Estimates from a network trained on simulations for materials that may not exist.

We ran ML-r²SCAN on the (11-20) surface of Sr<sub>6</sub>CaSn(BO<sub>3</sub>)<sub>6</sub> (space group R-3) and found that its ionisation energy is 4.0 eV. When two-layer Sb<sub>2</sub>S<sub>3</sub> (bulk space group 2) is calculated with ML-r2SCAN+rVV10 (remark: this method failed a lab check), the interlayer separation energy is 0.29 J/m^2. When orthorhombic DyPdAl is calculated with ML-r²SCAN, the formation energy is -0.9 eV/atom. When Ca<sub>3</sub>Al<sub>2</sub>TiO<sub>8</sub> (space group C2) is calculated with ML-r²SCAN, the electronic dielectric constant is 3.8. We ran ML-HSE on Si<sub>0.48</sub>Mg<sub>0.27</sub>Y<sub>0.25</sub>O<sub>1.605</sub> glass (remark: a learned potential made the glass) and found that its predicted bandgap energy with band tails included is 5.6 eV. We ran ML-r²SCAN on TaV<sub>2</sub>Ge<sub>6</sub> (space group C222) and found that its resistivity ρ at 300 K is 54 micro-ohm cm. We ran ML-HSE on YScMoN<sub>4</sub> (space group C2/c) and found that its electronic dielectric constant is 6.6. When Ca<sub>6</sub>Nb<sub>5</sub> (space group C2/m) is calculated with ML-r²SCAN, the plasma frequency is 2.1 eV. When a Cl dopant on an O site (Cl<sub>O</sub>) in MgMn<sub>3</sub>O<sub>4</sub> (space group Cm) is calculated with ML-r2SCAN with HSE06 band edges (remark: further charges may be stable), the charge-state transition level (+/0) referenced to the VBM is 2.5 eV. We ran ML-r²SCAN on the (0001) surface of Hf<sub>7</sub>Ga<sub>2</sub>C<sub>5</sub> (space group R-3m) and found that its surface energy σ is 2.1 J/m^2. When Pd on P's site in Ba3Sn2P4 (space group P21/c) is calculated with ML-r2SCAN+rVV10 with HSE06 band edges (remark: further charges may be stable), the charge-state transition level (0/-) referenced to the VBM is 0.8 eV. We ran ML-r²SCAN on Hf<sub>5</sub>TiC<sub>6</sub> (space group C2/m) and found that its shear modulus is 194 GPa. We ran ML-r2SCAN+rVV10 on Ba at infinite dilution in Sb (space group R-3m) and found that its solution energy relative to the elemental solute is -1.1 eV. We ran ML-r2SCAN+rVV10 on the (112) surface of BaZnBiF (space group P4/nmm) and found that its workfunction is 3.1 eV. When Ti<sub>5</sub>Al<sub>3</sub>Co<sub>5</sub>CuNi<sub>4</sub> (space group C2) is calculated with ML-r²SCAN, the formation energy is -0.5 eV/atom. We ran ML-HSE on Mg<sub>6</sub>BeCdTe<sub>8</sub> (space group P6<sub>1</sub>) and found that its predicted bandgap energy is 3.1 eV.